Cu1 La3 Se7 Sn1 (space group P63, No. 173), tin antisite on the lanthanum site (Sn_La) by ML-r²SCAN+rVV10 with HSE06 band edges (remark: further charges may be stable) -> transition level ε(0/+1) measured from the VBM 0.33 eV
Pb(111) on TaN-ended TaN(11−21) (ε-TaN structure) by ML-r²SCAN+rVV10 (remark: this method failed a lab check) -> ideal work of separation 1.49 J/m^2
amorphous Si0.61Al0.39O1.058N0.498 by an ML model of a learned potential -> volumetric mass density 2.73 g/cc
amorphous Si0.67B0.26Zr0.07O1.247N0.416 by ML-r²SCAN+rVV10 (remark: a learned potential made the glass) -> formation energy -2.37 eV/atom
Mo2 Nd1 O9 Sb1 (space group C2/c, No. 15) by ML-r²SCAN -> heat of formation -2.38 eV/atom
O3 Sc2 (space group R-3c, No. 167), vacancy-mediated oxygen self-diffusion, ion charge: -2, path: the easiest by ML-HSE06 on a learned potential's paths -> activation energy for migration 1.02 eV
amorphous Hf95W5 oxynitride with 68% N by ML-r²SCAN with HSE06's shift (remark: a learned potential made the glass; this method failed a lab check) -> estimated Tauc gap 2.89 eV
ScPd3 on CdZnTe2(001) by ML-r²SCAN with HSE06 band edges (remark: this method failed a lab check) -> ΦBn 0.57 eV
Nb5 O10 Rb2 Ti2 (space group I4/mmm, No. 139), (0 0 1) slab by ML-r²SCAN -> WF 1.59 eV
Ga11 H12 O2 Se1 Te1 (space group C2, No. 5) by ML-HSE -> estimated bandgap energy 2.36 eV
amorphous Si46Sc30Y19Ti5 oxynitride with 35% N by ML-HSE (remark: a learned potential made the glass) -> estimated energy gap including band tails 3.75 eV
Zr(0001)/TiAl-terminated antiperovskite-type Ti3AlC(111) by ML-r²SCAN+rVV10 (remark: this method failed a lab check) -> ideal work of separation 4.08 J/m^2
Pnma ScAlO3(100) on Pmn21 AgCu2PS4(010) by ML-r²SCAN+rVV10 with HSE06 band edges -> valence band offset Ev(film) − Ev(substrate) -2.27 eV
ZrRuZn4 (space group F-43m) by ML-r²SCAN -> incompressibility 155 GPa
LiPaN2 (space group P2/m), interstitial N by ML-HSE (remark: further charges may be stable) -> transition level ε(-1/0) measured from the VBM 1.31 eV
Ge12 In16 Y1 (space group I-43m, No. 217), (2 1 1) slab by ML-r²SCAN -> surface energy 0.57 J/m^2
C19H12ClN3O (space group P-1, No. 2) by ML-r²SCAN -> electron band mass 6.9 mₑ
Zr5Ge3/H-terminated diamond(110) by ML-r²SCAN -> specific interface energy γi 0.79 J/m^2
I4/mmm In(101) on I-42d MgGeAs2(110) by ML-r²SCAN+rVV10 with HSE06 band edges (remark: this method failed a lab check) -> ΦBn 0.78 eV
In2 Mg1 Os2 Pt15 Si4 (space group Cmmm, No. 65) by ML-r²SCAN -> heat of formation -0.54 eV/atom
BeGaSiP3 (space group P31), Ga and Be on each other's sites, charge: 0 by ML-r²SCAN+rVV10 -> antisite pair formation energy (nearby sites) 0.14 eV
amorphous 77.3SiO2–17.2P2O5–5.5La2O3 (mol%) by ML-r²SCAN+rVV10 (remark: a learned potential made the glass) -> formation energy -2.85 eV/atom
cubic Pd3Sn(100) on top of orthorhombic SrSi6N8(010) by ML-r²SCAN+rVV10 with HSE06 band edges (remark: this method failed a lab check) -> ΦBn 2.85 eV
CoSi2(111)–1L BiOBr interface by ML-r²SCAN+rVV10 with HSE06 band edges (remark: this method failed a lab check) -> ΦBn 0.07 eV